Approximate values from a learned model for possibly hypothetical materials (not first-principles results):

When the KxNa1−xNbO3 (x = 0.5)/Ba0.5Sr0.5Zr0.75Sn0.25O3 heterojunction grown on LaInO3(001) is calculated with an ML model of a dielectric-dependent hybrid + spin-orbit coupling (remark: this method failed a lab check), the CBM of Ba0.5Sr0.5Zr0.75Sn0.25O3 relative to K0.5Na0.5NbO3 is 2.65 eV.
When the BiYO3/strontium titanate heterojunction grown on KTa0.25Nb0.75O3(001) is calculated with an ML model of a dielectric-dependent hybrid + spin-orbit coupling (remark: this method failed a lab check), the CBM of SrTiO3 relative to BiYO3 is -1.05 eV.
When the β-AlInxGa1−xO3 (x = 0.25)/β-Al1.25In0.25Ga0.5O3 heterojunction grown on β-In0.25Ga1.75O3(−201) is calculated with an ML model of a dielectric-dependent hybrid + spin-orbit coupling (remark: this method failed a lab check), the CBM of β-Al1.25In0.25Ga0.5O3 relative to β-AlIn0.25Ga0.75O3 is 0.13 eV.
When PbZrO3/SrHfO3 on Sr0.5Pb0.5Hf0.75Sn0.25O3(001) is calculated with an ML model of a dielectric-dependent hybrid + spin-orbit coupling (remark: this method failed a lab check), the CBM of SrHfO3 relative to PbZrO3 is 1.71 eV.
We ran an ML model of a dielectric-dependent hybrid + spin-orbit coupling on the β-(AlxGa1−x)2O3 (x = 0.125)/β-Ga2O3 heterojunction grown on β-In0.25Ga1.75O3(010) (remark: this method failed a lab check) and found that its CBM of β-Ga2O3 relative to β-Al0.25Ga1.75O3 is -0.22 eV.
We ran an ML model of a dielectric-dependent hybrid + spin-orbit coupling on the strontium stannate/BaxPb1−xHfO3 (x = 0.5) heterojunction grown on SrZrO3(001) (remark: this method failed a lab check) and found that its CBM of Ba0.5Pb0.5HfO3 relative to SrSnO3 is 1.23 eV.
When the bismuth scandate/YScxIn1−xO3 (x = 0.25) heterojunction grown on CaHfO3(001) is calculated with an ML model of a dielectric-dependent hybrid + spin-orbit coupling (remark: this method failed a lab check), the CBM of YSc0.25In0.75O3 relative to BiScO3 is 1.20 eV.
We ran an ML model of a dielectric-dependent hybrid + spin-orbit coupling on Sr0.5Ca0.5TiO3/BaTiO3 on SrHf0.5Ge0.5O3(001) (remark: this method failed a lab check) and found that its CBM of BaTiO3 relative to Sr0.5Ca0.5TiO3 is -0.27 eV.
When the β-Al1.5In0.25Ga0.25O3/β-Al0.75In0.5Ga0.75O3 heterojunction grown on β-Al0.25In0.25Ga1.5O3(010) is calculated with an ML model of a dielectric-dependent hybrid + spin-orbit coupling (remark: this method failed a lab check), the CBM of β-Al0.75In0.5Ga0.75O3 relative to β-Al1.5In0.25Ga0.25O3 is -0.96 eV.
When the SrZrxTi1−xO3 (x = 0.25)/BaxPb1−xTiO3 (x = 0.5) heterojunction grown on Ba0.5Ca0.5TiO3(001) is calculated with an ML model of a dielectric-dependent hybrid + spin-orbit coupling (remark: this method failed a lab check), the CBM of Ba0.5Pb0.5TiO3 relative to SrZr0.25Ti0.75O3 is -0.17 eV.
When AgTa0.5Nb0.5O3/PbZrO3 on SrTiO3(001) is calculated with an ML model of a dielectric-dependent hybrid + spin-orbit coupling (remark: this method failed a lab check), the CBM of PbZrO3 relative to AgTa0.5Nb0.5O3 is 0.74 eV.
When the barium titanate/KxNa1−xNbO3 (x = 0.5) heterojunction grown on SrTiO3(001) is calculated with an ML model of a dielectric-dependent hybrid + spin-orbit coupling (remark: this method failed a lab check), the CBM of K0.5Na0.5NbO3 relative to BaTiO3 is -0.44 eV.
When the β-Al0.25In0.5Ga1.25O3/β-Al2O3 heterojunction grown on β-Ga2O3(010) is calculated with an ML model of a dielectric-dependent hybrid + spin-orbit coupling (remark: this method failed a lab check), the CBM of β-Al2O3 relative to β-Al0.25In0.5Ga1.25O3 is 2.34 eV.
We ran an ML model of a dielectric-dependent hybrid + spin-orbit coupling on the β-(AlxGa1−x)2O3 (x = 0.125)/β-Ga2O3 heterojunction grown on β-Al1.25In0.5Ga0.25O3(−201) (remark: this method failed a lab check) and found that its CBM of β-Ga2O3 relative to β-Al0.25Ga1.75O3 is -0.16 eV.
When the strontium hafnate/LaxBi1−xScO3 (x = 0.5) heterojunction grown on Sr0.5Pb0.5TiO3(001) is calculated with an ML model of a dielectric-dependent hybrid + spin-orbit coupling (remark: this method failed a lab check), the CBM of La0.5Bi0.5ScO3 relative to SrHfO3 is -1.26 eV.
When the strontium stannate/lanthanum scandate heterojunction grown on KNbO3(001) is calculated with an ML model of a dielectric-dependent hybrid + spin-orbit coupling (remark: this method failed a lab check), the CBM of LaScO3 relative to SrSnO3 is 2.47 eV.
We ran an ML model of a dielectric-dependent hybrid + spin-orbit coupling on the potassium metaantimonate/barium titanate heterojunction grown on LaScO3(001) (remark: this method failed a lab check) and found that its CBM of BaTiO3 relative to KSbO3 is 2.26 eV.
We ran an ML model of a dielectric-dependent hybrid + spin-orbit coupling on Ba0.5Pb0.5Ti0.5Ge0.5O3/KNbO3 on PbHf0.25Sn0.75O3(001) (remark: this method failed a lab check) and found that its CBM of KNbO3 relative to Ba0.5Pb0.5Ti0.5Ge0.5O3 is -1.11 eV.
When the β-(AlxGa1−x)2O3 (x = 0.375)/β-(AlxGa1−x)2O3 (x = 0.75) heterojunction grown on β-In0.25Ga1.75O3(010) is calculated with an ML model of a dielectric-dependent hybrid + spin-orbit coupling (remark: this method failed a lab check), the CBM of β-Al1.5Ga0.5O3 relative to β-Al0.75Ga1.25O3 is 0.66 eV.
We ran an ML model of a dielectric-dependent hybrid + spin-orbit coupling on the β-Ga2O3/β-Al1.25In0.5Ga0.25O3 heterojunction grown on β-Al1.25In0.25Ga0.5O3(010) (remark: this method failed a lab check) and found that its CBM of β-Al1.25In0.5Ga0.25O3 relative to β-Ga2O3 is 0.37 eV.
We ran an ML model of a dielectric-dependent hybrid + spin-orbit coupling on La0.5Y0.5Al0.75Sc0.25O3/NaSbO3 on La0.5Bi0.5Al0.75Sc0.25O3(001) (remark: this method failed a lab check) and found that its CBM of NaSbO3 relative to La0.5Y0.5Al0.75Sc0.25O3 is -3.84 eV.
We ran an ML model of a dielectric-dependent hybrid + spin-orbit coupling on KTaO3/NaTaO3 on LaGa0.5Sc0.5O3(001) (remark: this method failed a lab check) and found that its CBM of NaTaO3 relative to KTaO3 is 0.37 eV.
We ran an ML model of a dielectric-dependent hybrid + spin-orbit coupling on the β-(InxGa1−x)2O3 (x = 0.125)/β-Al0.25In0.25Ga1.5O3 heterojunction grown on β-Al0.75Ga1.25O3(001) (remark: this method failed a lab check) and found that its CBM of β-Al0.25In0.25Ga1.5O3 relative to β-In0.25Ga1.75O3 is 0.18 eV.
When β-Al1.25In0.25Ga0.5O3/β-Al0.5Ga1.5O3 on β-AlIn0.5Ga0.5O3(010) is calculated with an ML model of a dielectric-dependent hybrid + spin-orbit coupling (remark: this method failed a lab check), the CBM of β-Al0.5Ga1.5O3 relative to β-Al1.25In0.25Ga0.5O3 is -0.28 eV.